Values estimated by a neural network for real and hypothetical materials (not calculations):

Calculations on YPd2Sn2 intermetallic (No. 12) with ML-r2SCAN meta-GGA yield a plasmonic quality −ε1/ε2 at 633 nm of 0.18. With ML-r2SCAN meta-GGA, we obtain for Y5BiGa2 intermetallic (No. 140) a plasmonic quality −ε1/ε2 at 633 nm of 0.16. With ML-r2SCAN meta-GGA, we obtain for Mg4TaN4 (magnesium tantalum nitride) (No. 5) a plasmonic quality −ε1/ε2 at 633 nm of 0.00. Calculations on Pd5CuS (palladium copper sulfide) (No. 123) with ML-r2SCAN meta-GGA yield a plasmonic quality −ε1/ε2 at 633 nm of 0.25. Calculations on Mg6FeZn intermetallic (No. 139) with ML-r2SCAN meta-GGA yield a plasmonic quality −ε1/ε2 at 633 nm of 0.89. With ML-r2SCAN meta-GGA, we obtain for Ni8PdB2 (nickel palladium boride) (No. 12) a plasmonic quality −ε1/ε2 at 633 nm of 0.54. With ML-r2SCAN meta-GGA, we obtain for Mn4Ni15Ga intermetallic (No. 123) a plasmonic quality −ε1/ε2 at 633 nm of 0.05. With ML-r2SCAN meta-GGA, we obtain for La4Ti2Cu7Si (Cm) a plasmonic quality −ε1/ε2 at 633 nm of 0.26. Calculations on NiGaSi (nickel gallium silicide) (No. 166) with ML-r2SCAN meta-GGA yield a plasmonic quality −ε1/ε2 at 633 nm of 0.15. With ML-r2SCAN meta-GGA, we obtain for La2Mg3ZrTi2Au (C2/m) a plasmonic quality −ε1/ε2 at 633 nm of 0.35. With ML-r2SCAN meta-GGA, we obtain for Ba2Ni4SbAs3 (No. 107) a plasmonic quality −ε1/ε2 at 633 nm of 0.26. With ML-r2SCAN meta-GGA, we obtain for LiNi2Si2 (I4/mmm) a plasmonic quality −ε1/ε2 at 633 nm of 0.63. With ML-r2SCAN meta-GGA, we obtain for Hf4NbPd3 (P4/mmm) a plasmonic quality −ε1/ε2 at 633 nm of 0.64. With ML-r2SCAN meta-GGA, we obtain for GaRhO2 (gallium rhodium oxide) (No. 194) a plasmonic quality −ε1/ε2 at 633 nm of 0.69. With ML-r2SCAN meta-GGA, we obtain for Y5Zr15Pd4Pt8 intermetallic (No. 140) a plasmonic quality −ε1/ε2 at 633 nm of 0.13. Calculations on Mg3Rh2TeSn3 (No. 189) with ML-r2SCAN meta-GGA yield a plasmonic quality −ε1/ε2 at 633 nm of 0.08.